Surrogate-model predictions

Crystal & Space group & System & Theory & Remark & Result \\
\hline
2H-WSe2 & - & Na atom occupying a W site beside As in place of one W atom & surrogate HSE06 & - & pair binding energy at total charge 0 1.02 eV \\
wurtzite ZnO & - & nearest-neighbour configuration of the N interstitial and one Al atom in place of a host Zn atom & ML-estimated HSE06 & shallow levels aren't counted & transition level above valence band (+1/0) 0.99 eV \\
alpha-quartz SiO2 & - & interstitial C next to interstitial K & ML-estimated HSE06 & - & energy released by the reaction C_i(+2) + K_i(+1) → C_i–K_i(+3) -1.31 eV \\
3C-SiC & - & indium at a carbon site paired with substitutional tellurium on the carbon sublattice & ML-HSE06 & - & binding energy (positive if they attract) (In_C(-1) + Te_C(+2) → In_C–Te_C(+1)) 0.69 eV \\
wurtzite AlN & P63mc & O occupying one N site as a nearest neighbour of interstitial Fe & ML-predicted HSE06 & shallow levels aren't counted & charge transition level (+1/-1) below the conduction band minimum 0.8 eV \\
Ni & - & Lu_Ni + V_Ni complex, fcc & surrogate r2SCAN & - & energy barrier for diffusion (excluding formation) 1.53 eV \\
diamond & - & vacancy-assisted Co on C sites (with V_C) in the -1 charge state & ML-predicted r2SCAN & - & migration barrier 7.24 eV \\
silicon & - & O at an interstitial site directly beside an interstitial Fe atom & estimated HSE06 & shallow levels aren't counted & +1/0 thermodynamic level (from VBM) 0.75 eV \\
monoclinic ZrO2 & P21/c & first-neighbour pair formed by one Ba atom in place of a host Zr atom and the Ca_Zr substitutional defect & ML-predicted HSE06 & - & binding energy (positive if they attract) (between neutral defects) 1.46 eV \\
CdTe & F-43m & Zr on Cd moving with a neighbouring V_Cd in charge state 0, zinc-blende & ML-predicted r2SCAN & - & long-range migration barrier 1.33 eV \\
orthorhombic Si2N2O & Cmc2_1, #36 & vanadium interstitial migration, q=+1 & surrogate DFT (r2SCAN) & - & migration barrier 0.51 eV \\
bixbyite In2O3 & Ia-3 & N_O-Ni_i complex & surrogate HSE06 & shallow levels aren't counted & +6/+5 thermodynamic level (from VBM) 0.4 eV \\
MgO & Fm-3m & As(O) diffusing via V(O) in charge state -1, rock-salt & surrogate r2SCAN & - & migration enthalpy 4.79 eV \\
InGaZnO4 & P2/m & substitutional Hf on the In sublattice next to La at an In site, an ordered alloy & surrogate HSE06 & - & binding energy (Fermi level at mid-gap) 0.17 eV \\
molybdenite (MoS2) & P63/mmc & first-neighbour pair formed by a single F atom replacing S and interstitial Co & surrogate HSE06 & - & binding energy with the Fermi level at the conduction band's bottom 0.74 eV \\
anatase TiO2 & I41/amd & nearest-neighbor pair of a chlorine interstitial and germanium substituting for titanium & estimated HSE06 & - & charge-conserving binding energy for Ge_Ti(0) + Cl_i(+1) + h⁺ → Ge_Ti–Cl_i(+2) 0.23 eV \\
Cu2O & Pn-3m & Be_Cu-Na_Cu complex & ML-predicted HSE06 & - & binding energy when E_F lies at mid-gap 0.4 eV \\
germanium & - & Sb atom at an interstitial site, q = -1 & ML-HSE06 & - & energy barrier for diffusion (excluding formation) 0.84 eV \\
monoclinic Ga2O3 & - & nearest-neighbor pair of Zr on the Ga site and Nb replacing a Ga atom & surrogate HSE06 & - & binding energy for E_F pinned at mid-gap -0.58 eV \\
Hf0.5Zr0.5O2 in hafnia's polar orthorhombic form, with Hf and Zr in alternate (001) planes & - & 1NN complex of one Fe atom in an interstitial position with H at an interstitial site & ML-estimated HSE06 & shallow levels aren't counted & ε(+4/+3) − E_V 1.65 eV \\
antiferrodistortive SrTiO3 & - & Fe on Sr's site next to Nb on Sr's site & ML-HSE06 & shallow levels aren't counted & location of ε(+5/+4) above the valence band edge 0.2 eV \\
ZnS & F-43m & Ge_Zn with a neighbouring V_Zn [0], zinc-blende & ML-predicted HSE06 & - & migration barrier 1.86 eV \\
cubic Sc2O3 & - & one Ba atom in place of a host Sc atom directly beside the Ni_i defect & ML-predicted HSE06 & - & fixed-charge binding energy (q = +1) 0.81 eV \\
In0.5Ga0.5As, with In and Ga in alternate (001) planes (the real alloy is mostly random) & - & Ta on In's site next to interstitial Cu & ML-estimated HSE06 & - & binding energy (positive if they attract) (Fermi level at the conduction band's bottom) 0.29 eV \\
cubic Y2O3 & Ia-3 & P on O's site next to Zn on Y's site & estimated HSE06 & - & energy gain upon P_O(-1) + Zn_Y(-1) → P_O–Zn_Y(-2) 0.84 eV \\
cubic BN & - & substitutional S on the N sublattice beside a La atom occupying a B site & ML-HSE06 & - & defect-pair binding energy for La_B(0) + S_N(+1) → La_B–S_N(+1) -0.16 eV \\
zinc-blende GaP & - & single Mn interstitial in the first coordination shell of a single O atom replacing P & estimated HSE06 & - & complex binding energy for total charge +2 0.2 eV \\
β-Si3N4 & P63/m & Sn at a Si site next to a Na atom at an interstitial site & ML-predicted HSE06 & - & binding energy associated with Sn_Si(-2) + Na_i(-1) → Sn_Si–Na_i(-3) 0.3 eV \\
alpha-quartz GeO2 & P3121 & substitutional S on the O sublattice paired with the Ge vacancy & ML-predicted HSE06 & - & binding energy of the complex formed via S_O(0) + v_Ge(0) → S_O–v_Ge(0) 4.75 eV \\
ZnSe & F-43m & W_i, q = 0, zinc-blende & ML-predicted HSE06 & - & migration barrier 1.14 eV \\
wurtzite BeO & - & Li-on-Be substitution next to the Cd_Be substitutional defect & ML-HSE06 & - & energy released by the reaction Cd_Be(+1) + Li_Be(-1) → Cd_Be–Li_Be(0) 0.85 eV \\
zircon-type HfSiO4 & - & single Zr atom replacing Si immediately neighbouring the Mg-on-Si substitution & ML-predicted HSE06 & - & charge-conserving binding energy for Mg_Si(+1) + Zr_Si(0) → Mg_Si–Zr_Si(+1) 0.37 eV \\